{"compound": "V3B4(001) deposited on cubic cadmium sulfide (111)B, coincidence cell 3", "method": "ML-r²SCAN+rVV10", "shortest interfacial contact distance [Å]": 2.28}